Surrogate-model predictions

| Formula | Theory | Remark | Work of separation [J m⁻²] |
|---|---|---|---|
| P6_3/mmc MoTe2(0001) deposited on R-3m Ba2NF(01-12) | estimated r2SCAN+rVV10 | - | 0.37 |
| R32 Ni3S2(01-12) deposited on P-43m Cu3NbSe4(110) | estimated r2SCAN+rVV10 | this method failed a lab check: work of separation | 1.3 |
| I4/mcm Ta2B(101) deposited on I4/mcm W2B(001) | estimated r2SCAN+rVV10 | - | 5.76 |
| P-6m2 TaN(10-10) on Fm-3m LiBr(110) | estimated r2SCAN+rVV10 | this method failed a lab check: work of separation | 0.26 |
| P63mc MoN(10-10) on P-6m2 NbN(10-12) | estimated r2SCAN+rVV10 | - | 4.64 |
| Cmce P(010) deposited on I4_1/a BaAu2O4(112) | estimated r2SCAN+rVV10 | - | 2.32 |
| Sr(001)/HfC(001) | estimated r2SCAN+rVV10 | this method has passed no lab check, and failed one on pairs that react | 1.24 |
| P-3m1 MgI2(0001) deposited on Immm Rb2PtS2(001) | estimated r2SCAN+rVV10 | - | 0.25 |